Predictions of a model fitted to DFT for possibly hypothetical materials

NaTaO3/SrGeO3 on BaTiO3(001) by an ML model of a dielectric-dependent hybrid with spin–orbit coupling (remark: this method failed a lab check) → valence band lineup (NaTaO3 measured from SrGeO3) -0.37 eV
Sr0.5Pb0.5SnO3/PbSnO3 heterojunction, coherently strained to (001)-oriented LaGaO3 by an ML model of a dielectric-dependent hybrid with spin–orbit coupling (remark: this method failed a lab check) → valence band lineup (Sr0.5Pb0.5SnO3 measured from PbSnO3) 0.06 eV
K0.5Na0.5TaO3/SrZr0.25Hf0.75O3 heterojunction, coherently strained to (001)-oriented NdGaO3 by an ML model of a dielectric-dependent hybrid with spin–orbit coupling (remark: this method failed a lab check) → valence band lineup (K0.5Na0.5TaO3 measured from SrZr0.25Hf0.75O3) 0.06 eV
β-Al0.75Ga1.25O3/β-In0.25Ga1.75O3 on β-Al0.75Ga1.25O3(010) by an ML model of a dielectric-dependent hybrid with spin–orbit coupling (remark: this method failed a lab check) → valence band lineup (β-Al0.75Ga1.25O3 measured from β-In0.25Ga1.75O3) 0.02 eV
β-Al1.25In0.25Ga0.5O3/β-Al0.25Ga1.75O3 on β-Al0.5Ga1.5O3(−201) by an ML model of a dielectric-dependent hybrid with spin–orbit coupling (remark: this method failed a lab check) → valence band lineup (β-Al1.25In0.25Ga0.5O3 measured from β-Al0.25Ga1.75O3) -0.06 eV
BaTiO3/Sr0.5Ca0.5ZrO3 on KNbO3(001) by an ML model of a dielectric-dependent hybrid with spin–orbit coupling (remark: this method failed a lab check) → valence band lineup (BaTiO3 measured from Sr0.5Ca0.5ZrO3) 0.82 eV
K0.5Ag0.5NbO3/AgNbO3 heterojunction, coherently strained to (001)-oriented LaInO3 by an ML model of a dielectric-dependent hybrid with spin–orbit coupling (remark: this method failed a lab check) → valence band lineup (K0.5Ag0.5NbO3 measured from AgNbO3) -0.29 eV
KTaO3/Ba0.5Pb0.5Zr0.5Sn0.5O3 on La0.5Y0.5Sc0.5Lu0.5O3(001) by an ML model of a dielectric-dependent hybrid with spin–orbit coupling (remark: this method failed a lab check) → valence band lineup (KTaO3 measured from Ba0.5Pb0.5Zr0.5Sn0.5O3) -0.34 eV